Machine-learning estimates, not calculations

| formula | space group | system | theory | result |
|---|---|---|---|---|
| beta-Si3N4 | - | complex of one Y atom in place of a host Si atom and substitutional S on the N site at nearest-neighbour separation | ML-predicted HSE06 | energy gain upon S_N(+1) + Y_Si(0) → S_N–Y_Si(+1) 0.7 eV |
| ZrSiO4 | I41/amd | interstitial H next to interstitial K | surrogate HSE06 | neutral complex dissociation energy 3.46 eV |
| rhombohedral LaAlO3 | - | complex of a tin atom occupying a lanthanum site and a lithium atom at an interstitial site | estimated HSE06 | pair binding energy at total charge 0 0.5 eV |
| fluorite CaF2 | - | Sn occupying one Ca site paired with an interstitial Cu atom at nearest-neighbour distance | estimated HSE06 | binding energy of the pair in charge state -3 0.65 eV |
| zinc-blende ZnTe | - | substitutional Ga on the Zn site as a nearest neighbour of the Sb-on-Zn substitution | ML-predicted HSE06 | binding energy of the +2 complex -0.13 eV |
| germanium | - | N_Ge substitution next to O on the Ge site | surrogate HSE06 | binding energy for N_Ge(0) + O_Ge(0) → N_Ge–O_Ge(0) 2.18 eV |
| litharge-type SnO | - | nearest-neighbor pair of sodium on the tin site and magnesium replacing a tin atom | surrogate HSE06 | reaction energy gain for Mg_Sn(0) + Na_Sn(-1) → Mg_Sn–Na_Sn(-1) 0.15 eV |
| zinc-blende InP | - | Ga on In's site next to Ta on In's site | estimated HSE06 | equilibrium binding energy at the valence band's top 0 eV |